Rough figures, taken from calculations and perturbed at random.

Using approximate HSE06 with spin–orbit coupling, we find that the conduction-band offset (Zn$_{0.875}$Mg$_{0.125}$Te minus GaSb) for the GaSb/Mg$_{0.125}$Zn$_{0.875}$Te interface on InAs(110) (remark: this method failed a lab check: barrier for electrons) is 0.2 eV.
For a system consisting of Zr on Si's site next to interstitial H in α-quartz SiO2 (P3221), the approximate r2SCAN (+/−) level relative to the valence band maximum is 3.54 eV.
In approximate HSE06, the metastable (6+/5+) level's depth below the conduction band minimum associated with the Ti–C complex (TiIn–CO) in cubic In$_2$O$_3$ (remark: the host may rearrange around C_O–Ti_In(+5); C_O–Ti_In(+5) may not be converged) is about 1.7 eV.
For the work of separation (WoS) of Ti(0001) in contact with NbO(110) (remark: this method failed its lab check), approximate r2SCAN+rVV10 yields 4.3 J m-2.
Modelling the GaAs/In$_{0.0625}$Al$_{0.625}$Ga$_{0.3125}$As interface on GaAs(110) with approximate HSE06 with spin–orbit coupling, one finds that the conduction-band offset (In$_{0.0625}$Al$_{0.625}$Ga$_{0.3125}$As minus GaAs) is 0.17 eV.
The binding energy of the complex for neutral pair from neutral constituents (> 0 is attractive) that approximate HSE06 assigns to the S–S complex (SO–SO) in wurtzite ZnO is about 0.11 eV.
